Crystal; Space group; System; Theory; Remark; Result
tetragonal CuNiCaP2; I-4m2; -; ML-r2SCAN; -; formation energy -0.78 eV per atom
single-layer SnS/IrO2(110); -; -; ML-r2SCAN+rVV10 with HSE06 band edges; this method failed a lab check; electron barrier 1.14 eV
tetragonal TaLaNaKO5; P4/nmm; -; ML-HSE06; -; formation energy -2.83 eV per atom
trigonal IrGa12CrTa11N; P321; -; ML-r2SCAN; -; formation energy -0.35 eV per atom
tetragonal In2Hf5H4; I4/mmm; -; ML-r2SCAN; -; predicted band gap 0.00 eV
rhombohedral BiLaBa3O6; R-3c; -; ML-HSE06; -; electronic permittivity 4.30
non-crystalline Se43Si29Te28; -; -; an ML model of a learned potential; -; density 3.62 g/cm³
TaO2(100) (P4_2/mnm)/BaZrN2(001) (P4/nmm) contact; -; -; ML-r2SCAN+rVV10 with HSE06 band edges; this method failed a lab check; electron barrier 1.65 eV
monoclinic CeCaLi2S4; P2/m; V_{Ca}; ML-r2SCAN+rVV10 with HSE06 band edges; further charges may be stable; transition level above valence band (0/-1) 0.72 eV
hexagonal gold (Au); P6_3/mmc; dilute limit of Al doping; ML-r2SCAN; -; heat of solution from its element -0.83 eV
tetragonal MgCaN3; I-4m2; -; ML-r2SCAN; -; shear modulus 34.2 GPa
amorphous SiO2/HfO2 with an oxide layer of 50% B and 50% Pa; -; -; ML-r2SCAN; "a learned potential made the glass; this method failed a lab check; the HfO2 is largely crystalline"; threshold shift -0.238 V